## NbY deposited on amorphous HfO2
ML-DFT-r2SCAN results
remark: a learned potential made the glass; this method failed a lab check
metal gate effective work function: 3.30 eV

## Mn3Pt deposited on amorphous Al2O3
ML-DFT-r2SCAN results
remark: a learned potential made the glass; this method failed a lab check
metal gate effective work function: 4.56 eV

## crystalline Zn3Sr deposited on amorphous ZrO2, interfacial oxygen 7 nm⁻²
ML-DFT-r2SCAN results
remark: a learned potential made the glass; this method failed a lab check
metal gate effective work function: 3.82 eV

## crystalline Nb3W deposited on amorphous HfO2, interfacial oxygen 2 nm⁻²
ML-DFT-r2SCAN results
remark: a learned potential made the glass; this method failed a lab check
metal gate effective work function: 3.86 eV

## crystalline Zr3ScN4 on amorphous ZrO2
ML-DFT-r2SCAN results
remark: a learned potential made the glass; this method failed a lab check
metal gate effective work function: 3.44 eV

## largely disordered Tl3Ta deposited on amorphous ZrO2
ML-DFT-r2SCAN results
remark: a learned potential made the glass; this method failed a lab check
metal gate effective work function: 3.82 eV

## crystalline Ag3Ni deposited on amorphous Al2O3, interfacial oxygen 2 nm⁻²
ML-DFT-r2SCAN results
remark: a learned potential made the glass; this method failed a lab check
metal gate effective work function: 5.23 eV

## Pb3Ti deposited on amorphous Al2O3
ML-DFT-r2SCAN results
remark: a learned potential made the glass; this method failed a lab check
metal gate effective work function: 4.03 eV

## crystalline W3TiN4 deposited on amorphous HfO2
ML-DFT-r2SCAN results
remark: a learned potential made the glass; this method failed a lab check
metal gate effective work function: 4.21 eV

## NbRu deposited on amorphous HfSiO4
ML-DFT-r2SCAN results
remark: a learned potential made the glass; this method failed a lab check
metal gate effective work function: 4.25 eV

## RuSi3 on amorphous HfO2
ML-DFT-r2SCAN results
remark: a learned potential made the glass; this method failed a lab check
metal gate effective work function: 3.83 eV

## Cu3Ru on amorphous Al2O3
ML-DFT-r2SCAN results
remark: a learned potential made the glass; this method failed a lab check
metal gate effective work function: 4.15 eV

## SnOs deposited on amorphous Al2O3
ML-DFT-r2SCAN results
remark: a learned potential made the glass; this method failed a lab check
metal gate effective work function: 4.37 eV

## Os3Cu deposited on amorphous SiO2
ML-DFT-r2SCAN results
remark: a learned potential made the glass; this method failed a lab check
metal gate effective work function: 4.31 eV

## Ru3Pt deposited on amorphous HfO2
ML-DFT-r2SCAN results
remark: a learned potential made the glass; this method failed a lab check
metal gate effective work function: 4.57 eV

## Pt3Pb deposited on amorphous Al2O3, interfacial oxygen 2 nm⁻²
ML-DFT-r2SCAN results
remark: a learned potential made the glass; this method failed a lab check
metal gate effective work function: 5.25 eV